Estimates from a network trained on simulations for possibly hypothetical materials

ML-r2SCAN+rVV10 gives a-GeSbSe (atomic ratio Ge:Sb:Se = 17:14:69) (remark: a learned potential made the glass) a Young's modulus E of 15.5 GPa.
ML-r2SCAN+rVV10 gives amorphous Si37Ta37P16Y10 oxide (remark: a learned potential made the glass) a Young's modulus E of 70 GPa.
ML-r2SCAN+rVV10 predicts that amorphous As63Zn26Ge11 oxide (remark: a learned potential made the glass) has a Young's modulus E of 53 GPa.
ML-r2SCAN+rVV10 gives a-Y–Si–W–O–N (16.3 at.% Y, 14.1 at.% Si, 5.8 at.% W, 51 at.% O and 12.8 at.% N) (remark: a learned potential made the glass) a Young's modulus E of 100 GPa.
ML-r2SCAN+rVV10 gives a-Al–Hf–Si–Zr–O (17 at.% Al, 9 at.% Hf, 7.2 at.% Si, 2.9 at.% Zr and 63.8 at.% O) (remark: a learned potential made the glass) a Young's modulus E of 128 GPa.
ML-r2SCAN+rVV10 gives a-Sr–La–Y–O (32 at.% Sr, 9.7 at.% La, 4.6 at.% Y and 53.6 at.% O) (remark: a learned potential made the glass) a Young's modulus E of 58 GPa.
ML-DFT-r2SCAN gives FeZrHfCo amorphous alloy (atomic ratio Fe:Zr:Hf:Co = 46:23:17:14) (remark: a learned potential made the glass; the modulus is about 15% above a fully relaxed glass's) a Young's modulus E of 102 GPa.
ML-r2SCAN+rVV10 predicts that amorphous Fe22Si23Se55 (remark: a learned potential made the glass) has a Young's modulus E of 26.0 GPa.